Surrogate-model predictions

P4/mmm MnPt(110) on Fm-3m Na2S(111)
functional: surrogate r2SCAN+rVV10
remark: this method failed a lab check: work of separation
separation work: 0.72 J m-2

I4/mcm Pt3Ge(211) on I4/mcm TiSb2(112)
functional: surrogate r2SCAN+rVV10
separation work: 2.63 J m-2

YVO4(100)–Al(001) interface
functional: surrogate r2SCAN+rVV10
remark: this method failed a lab check: a work of adhesion's change between two substrates
ideal work of separation (W_sep): 0.78 J m-2

Immm Nb3B4(001) on Pnma NiSi(001)
functional: surrogate r2SCAN+rVV10
separation work: 4.08 J m-2

P6_3/mmc MnBi(10-10) on Fm-3m SrCl2(111)
functional: surrogate r2SCAN+rVV10
remark: this method failed a lab check: work of separation
separation work: 0.36 J m-2

Fd-3m TiW(100) [bcc (100)] on P4/nmm ZrSiS(001)
functional: surrogate r2SCAN+rVV10
separation work: 2.27 J m-2

P6/mmm YCo5(11-21) on Fm-3m CsH(100)
functional: surrogate r2SCAN+rVV10
remark: this method failed a lab check: work of separation
separation work: 1.1 J m-2

Fddd Sc2Se3(001) on F-43m ZnTe(110)
functional: surrogate r2SCAN+rVV10
separation work: 0.31 J m-2

R-3c NdAlO3(11-20) on F-43m YNiSb(110)
functional: surrogate r2SCAN+rVV10
separation work: 1.43 J m-2

P6_3/mmc MgMoN2(10-12) on P-42_1m BaTe3(001)
functional: surrogate r2SCAN+rVV10
separation work: 0.98 J m-2

Pm-3m Ba3SnO(110) on I4/mmm Ba4Sb2O(001)
functional: surrogate r2SCAN+rVV10
remark: this method failed a lab check: work of separation
separation work: 0.58 J m-2

Fm-3m SnTe(100) on P6_3/mmc BaAgP(10-10)
functional: surrogate r2SCAN+rVV10
separation work: 0.86 J m-2

I-42d CuAlTe2(110) on R3m CsGeI3(11-20)
functional: surrogate r2SCAN+rVV10
separation work: 0.33 J m-2

P-31c Ti6O(0001) on R-3 CaPdF6(01-12)
functional: surrogate r2SCAN+rVV10
remark: this method failed a lab check: work of separation
separation work: 7.79 J m-2

Fm-3m Ag(110) on Pm-3m RbCaF3(100)
functional: surrogate r2SCAN+rVV10
remark: this method failed a lab check: work of separation
separation work: 0.47 J m-2

P2_13 PtAl(110) on Pnnm PtGe2(110)
functional: surrogate r2SCAN+rVV10
separation work: 2.56 J m-2